Estimates, from a fitted model

For each compound: ML-estimated electrical resistivity [microhm-centimetres]; ML-estimated bulk modulus B [GPa]; ML-estimated shear modulus μ [GPa]
Eu3Ir4W13 | 86 230 90
Al6OPt2 | 32.1 150 70
HfSn6V6 | 167 130 80
Co0.8Ni0.2 | 6.6 190 80
GeNbPd | 138 180 63
As7Eu5In3Mg3Rh12 | 70 100 47
Cu3Si5Zr2 | 46.2 140 80
NdAl0.87Si1.13 | 58 90 58